Surrogate-model predictions

According to ML-predicted HSE06, B on Si's site next to interstitial N in β-Si3N4 [P63/m] has a pairing energy (Fermi energy at mid-gap, energy cost of separating the pair) of 0.56 eV. At the estimated HSE06 level, the C-Br pair (C_O–Br_O) in c-indium oxide shows a pairing energy (Fermi energy at the conduction band edge, energy cost of separating the pair) of 0.36 eV.